Approximate values: calculated results with some random noise added.

Note on PtSi on Si(111), with segregated Ba (remark: this method failed its lab check): electron injection barrier with approximate r2SCAN with HSE06 band edges is 0.52 eV.
For a system consisting of a nearest-neighbor As_Si–C_Si pair in silicon (Si), the approximate HSE06 association energy (neutral pair from neutral constituents, > 0 is attractive) is -0.40 eV.
Using approximate r2SCAN, we find that the interstitial energy in the germanium interior with respect to the main interface site for Cl_i at the Ge/Si0.25Ge0.75(001) heterointerface (1.59×10¹⁴ cm⁻²) (remark: another sort of site lies lower; the alloy is an ordered stand-in) is 0.19 eV.
This section concerns S on P's site next to S on P's site in zinc-blende GaP (F-43m) (remark: the host may rearrange around S_P–S_P(0)), whose metastable donor ionization energy (+/0) in approximate HSE06 is 1.11 eV.
Estimated segregation energy from bulk Si for phosphorus substituted for germanium or silicon at the interface of Ge grown on Si(110) (1.59×10¹⁴ cm⁻²) (approximate r2SCAN): 0.0 eV.
This section concerns interfacial Na_i in Si0.5Ge0.5/Ge(001) (0.78×10¹⁴ cm⁻²) (remark: the alloy is an ordered stand-in), whose energy of segregation to the interface from within Si0.5Ge0.5 in approximate r2SCAN is about 0.0 eV.
